Machine-learning estimates, not calculations

ML-HSE06 run on α-aluminum oxide, complex of a potassium atom occupying an aluminum lattice site and nickel at an interstitial site (K_Al–Ni_i) (remark: shallow levels aren't counted) finished: charge-state transition level (3+/2+) referenced to the VBM = 0.4 eV
ML-predicted HSE06 run on periclase (magnesium oxide), complex of a chlorine atom occupying an oxygen lattice site and fluorine at an interstitial site (Cl_O–F_i) (remark: shallow levels aren't counted) finished: charge-state transition level (2+/+) referenced to the VBM = 0.39 eV
estimated HSE06 run on diamond (carbon), complex of boron at a substitutional site and manganese at an interstitial site (B_C–Mn_i) (remark: shallow levels aren't counted) finished: charge-state transition level (+/0) referenced to the VBM = 3.14 eV
ML-predicted HSE06 run on wurtzite gallium nitride in #186, complex of fluorine at an interstitial site and interstitial gallium (F_i–Ga_i) (remark: shallow levels aren't counted) finished: charge-state transition level (2+/0) referenced to the VBM = 2.57 eV
estimated HSE06 run on monoclinic HfO2 in P21/c, W on Hf's site next to interstitial Cu (remark: shallow levels aren't counted) finished: charge-state transition level (-/2-) referenced to the VBM = 5.02 eV
surrogate HSE06 run on hexagonal lanthana, complex of a carbon atom occupying a lanthanum lattice site and a potassium atom occupying a lanthanum lattice site (C_La–K_La) (remark: shallow levels aren't counted) finished: charge-state transition level (2+/+) referenced to the VBM = 0.51 eV
ML-predicted HSE06 run on InGaZnO4 in P2/m, Nb on Ga's site next to Sb on Zn's site, an ordered alloy (remark: shallow levels aren't counted) finished: charge-state transition level (3+/2+) referenced to the VBM = 2.79 eV
ML-predicted HSE06 run on tetragonal STO in #140, complex of a lithium atom occupying a strontium lattice site and a phosphorus atom occupying a strontium lattice site (Li_Sr–P_Sr) (remark: shallow levels aren't counted) finished: charge-state transition level (0/2-) referenced to the VBM = 3.17 eV